These calculated values have been blurred a little, so none is exact.

We report the approximate HSE06 + SOC valence band lineup (first layer measured from the second layer) for the In0.9375Ga0.0625As0.25P0.75/In0.875Al0.125As0.6875P0.3125 heterojunction on InP(001) as -0.21 eV.
With approximate r2SCAN (VASP, relaxed), the electron barrier height shift for substitutional Sn on Si site 1 (3 Ti and 3 Si neighbors) in layer 1 of the a-Ti0.50Si0.50/Si interface (sample 7) is -0.09 eV.
Method: approximate r2SCAN; property: interfacial segregation energy relative to bulk Si0.5Ge0.5; structure: Tl substituting for Ge or Si at the Si0.5Ge0.5/Si(110) heterointerface (incorporated dose: 1.19x10^14 at/cm2) (remark: the alloy is an ordered stand-in); value: about 0.02 eV.
At the approximate HSE06 + SOC level, the electron barrier height shift for substitutional Ga on Si site 3 of plane 2, with 4 Si nearest neighbors, in sample 22 of an amorphous Ti0.50Si0.50 contact to Si is 0.4 eV.
For the AlAs1−xSbx (x = 0.6875)/AlxGa1−xSb (x = 0.9375) heterojunction on GaSb(001), approximate HSE06 + SOC gives the valence band lineup (first layer measured from the second layer) as -0.18 eV.
The approximate r2SCAN value of the upper limit of the migration energy for three-dimensional diffusion for migration of the iron interstitial in ordered zinc-blende As2GaIn (+1 charge state, unpaired electrons: 3) (remark: The search reached its limit of time before it had tried every likely hop, so a lower path is likelier than usual) is 0.70 eV.
Property: binding energy (positive if bound) for neutral pair from neutral constituents; system: Ga on Ti's site next to Mg on Ti's site in rutile TiO2 (P42/mnm) (remark: sensitive to the host's soft mode; Ga_Ti–Mg_Ti(0) may not be converged); approximate HSE06 value: about 0.74 eV.
